# ML estimates

P4 Si1 Sn1 Zn2 (#82), antisite tin on the zinc sublattice (Sn_{Zn}), Δμ at the growth limit of lowest defect ΔH_f by ML-r2SCAN with HSE06 band edges (remark: further charges may be stable) -> formation energy with Fermi level in mid gap 0.97 eV